# Neural-network predictions for known or invented materials

We ran ML-r2SCAN+U on nickel bromate (space group P3) and found that its shear modulus is 19.3 GPa.

We ran ML-DFT-r2SCAN on GaAlCaS₄ (space group Cm) and found that its shear modulus is 19.8 GPa.